Estimates, from a fitted model

For each compound: ML-estimated thermal expansion coefficient [×10⁻⁶ K⁻¹]; ML-estimated bulk modulus [gigapascals]
YbNdGa₄: 14.7, 72
Nb2AlC0.6N0.4: 8.2, 186
LiICl₂: 38.7, 14.7
Ti₂CSe: 10.5, 172
Sn(WO₄)₂: -6.0, 71
Si₃B₄: 5.1, 162
Ti0.9Hf0.1C0.98: 8.1, 241
Eu₂FeF₆: 15.6, 70